compound; functional; ΦBn [eV]
Rh(001) on AlPO4(10−12) (berlinite structure); ML-r2SCAN+rVV10 with HSE06 band edges; 3.21
BaF2 (111) (fluorite type)–Pt3Sn (111) interface; ML-r2SCAN+rVV10 with HSE06 band edges; 4.02
LaScO3 (001) (orthorhombic perovskite type)–K (110) interface; ML-r2SCAN+rVV10 with HSE06 band edges; 1.51
HfGeO4 (112) (scheelite type)–Os (0001) interface; ML-r2SCAN+rVV10 with HSE06 band edges; 2.92
MgF2 (100) (rutile type)–Sn (100) interface; ML-r2SCAN+rVV10 with HSE06 band edges; 2.26
Sr-terminated SrHfO3 (101) (orthorhombic perovskite type)–Os (0001) interface; ML-r2SCAN+rVV10 with HSE06 band edges; 2.83
TiO2 (101) (rutile structure)–Ru (0001) interface; ML-r2SCAN+rVV10 with HSE06 band edges; 0.75
ZnWO4 (010) (wolframite type)–NiAl (110) interface; ML-r2SCAN+rVV10 with HSE06 band edges; 0.41
SnO (001) (litharge type)–CoAl (110) interface; ML-r2SCAN+rVV10 with HSE06 band edges; -0.23
SnO2 (110) (rutile type)–V (110) interface; ML-r2SCAN+rVV10 with HSE06 band edges; -0.49
Mg-terminated KMgF3 (001) (cubic perovskite type)–Sb (0001) interface; ML-r2SCAN+rVV10 with HSE06 band edges; 5.26
CoAl(110) on LaInO3(010) (orthorhombic perovskite structure); ML-r2SCAN+rVV10 with HSE06 band edges; 1.55
Si3N4 (0001) (β-silicon nitride structure)–TiN (001) interface; ML-r2SCAN+rVV10 with HSE06 band edges; 3.44
MgO (110) (rock salt type)–RuAl (110) interface; ML-r2SCAN+rVV10 with HSE06 band edges; 2.92
YPO4 (100) (zircon type)–Li (110) interface; ML-r2SCAN+rVV10 with HSE06 band edges; 2.16
Y2SiO5 (−111) (X2 oxyorthosilicate type)–Cu (001) interface; ML-r2SCAN+rVV10 with HSE06 band edges; 2.86
KBr (110) (rock salt type)–TiN (001) interface; ML-r2SCAN+rVV10 with HSE06 band edges; 1.32
Al-terminated LiAlO2 (101) (γ-LiAlO2 type)–Y (0001) interface; ML-r2SCAN+rVV10 with HSE06 band edges; 2.03
SrHfO3 (001) (orthorhombic perovskite type)–Bi (0001) interface; ML-r2SCAN+rVV10 with HSE06 band edges; 2.53
CeO2 (111) (fluorite type)–Nb (110) interface; ML-r2SCAN+rVV10 with HSE06 band edges; 0.67
Ir(001) on ZnO(10−10) (wurtzite structure); ML-r2SCAN+rVV10 with HSE06 band edges; 0.46
Li3PO4 (110) (lithiophosphate type)–Pd (001) interface; ML-r2SCAN+rVV10 with HSE06 band edges; 5.02
KCl (001) (rock salt type)–Pt (111) interface; ML-r2SCAN+rVV10 with HSE06 band edges; 3.73
CuAu(101) on ZrO2(001) (baddeleyite structure); ML-r2SCAN+rVV10 with HSE06 band edges; 1.46